ML estimates for materials that may not exist (not simulated directly).

Calculations on ScGa6CuSe11 in C2/m (at 300 K) with ML-DFT (r2SCAN) yield a lattice thermal conductivity without isotope scattering of 1.92 W/m·K.
With ML-DFT (r2SCAN), we obtain for amorphous Al58Si31Mg11 oxide (remark: a learned potential made the glass) a form. energy of -3.03 eV per atom.
Calculations on glassy Si47As11Se42 with ML-DFT (r2SCAN) (remark: a learned potential made the glass) yield an ε(0) of 8.5.
Calculations on Rb2KGaBi2 in Ibam, orthorhombic with ML-r²SCAN+rVV10 (remark: without LO-TO splitting) yield a highest-frequency Γ mode without LO–TO splitting of 172 1/cm.
With ML-r²SCAN+rVV10 with HSE06 band edges, we obtain for the interface between RuAl(110) and BeAl2O4(100) a Schottky barrier Φ_n of 5.03 eV.
With ML-r²SCAN+U+rVV10, we obtain for Ba7Mn7HgPbBr32 in I4_1/amd, tetragonal an electron effective mass of 3.0 m_e.
Calculations on Ba2BN2Br in Pnma, orthorhombic with ML-DFT (r2SCAN) (remark: without LO-TO splitting) yield a highest-frequency Γ mode without LO–TO splitting of 1798 1/cm.
Calculations on MgLa4O7 in C2/c, monoclinic (calculated at 300 K) with ML-DFT (r2SCAN) yield a lattice thermal conductivity without isotope scattering of 2.28 W/m·K.